ML-r2SCAN+U and HSE06 gives Br2 Co1 F1 Li1 (space group Ibam, No. 72) a low-frequency dielectric constant of 6.9.

ML-HSE06 predicts that Br replacing Te in In1 Si1 Te3 (space group C2/m, No. 12) (remark: further charges may be stable) has a donor level (1+/0) above E_v of 1.05 eV.

ML-r2SCAN predicts that a dilute Ge solute in Ti (space group P63/mmc, No. 194) has an impurity solution energy relative to its pure element of -1.35 eV.

ML-r2SCAN predicts that the β-Ga2O3(-201)–Re2P interface has an interface energy per unit area of 1.66 J m⁻².

ML-HSE06 gives Cu vacancy in Cu6P4S9 (space group P1) (remark: further charges may be stable) an acceptor level (0/1−) above E_v of 0.11 eV.

ML-r2SCAN predicts that Ba2Mg9Ga5Cu3Hg3 (space group P4/mmm) has an estimated E_g of 0.00 eV.

ML-r2SCAN with HSE06's shift predicts that silicon aluminum oxynitride glass (Si0.86Al0.14O0.886N0.696) (remark: a learned potential made the glass; this method failed a lab check) has an estimated Tauc gap of 5.32 eV.

ML-r2SCAN gives yttrium silicon lanthanum oxynitride glass (Y0.58Si0.27La0.15O1.23N0.27) (remark: a learned potential made the glass) an estimated electronic gap counting tail states of 3.34 eV.

ML-HSE06 predicts that Fr1 O8 P2 Sb1 (space group P-3, No. 147) has an estimated E_g of 5.09 eV.

ML-r2SCAN+rVV10 with HSE06 band edges predicts that Ni3Si(111)/MgTe(10-10) (remark: this method failed a lab check) has an n-type SBH of 1.52 eV.

ML-r2SCAN predicts that the InP(001)–NiB interface has an interface energy per unit area of 0.85 J m⁻².

ML-r2SCAN+rVV10 predicts that ScMg3Pd4BiTe3 (space group P-43m) has an estimated E_g of 0.00 eV.